ML estimates for materials that may not exist:

Formula & Symmetry & Functional & Result \\
\hline
Ag$_{4}$Ba$_{4}$Np$_{3}$S$_{16}$Zr$_{2}$ & No. 23 & ML-r2SCAN meta-GGA & distance to the next conduction band 0.02 eV \\
TiNi2Hg3 & Fd-3m & ML-r2SCAN meta-GGA & interband ε2 (1 eV) 36.4 \\
Ba2SrLaO4 & Pm-3m & ML-r2SCAN+rVV10 & wavelength (dip in reflectance) 567 nm \\
ZrTm2Bi & Amm2 & ML-r2SCAN meta-GGA & reflectance (450 nm) 45.0 % \\
Ag$_{2}$CdGa$_{4}$O$_{9}$Se$_{2}$Sr$_{3}$ & No. 2 & ML-HSE06 hybrid DFT & birefringence 0.066 \\
AsBOsW & No. 36 & ML-r2SCAN meta-GGA & Young's modulus 314 GPa \\
MgSe–AlGaSb (87.5% Al) heterointerface, (110) orientation, at the in-plane lattice constant of InAs & - & ML-HSE06+SOC & predicted second layer's gap 1.31 eV \\
tetragonal Bi$_{2}$O$_{2}$Te (112)/cubic Si (100) & - & ML-r2SCAN+rVV10 & interface dipole -0.76 eV \\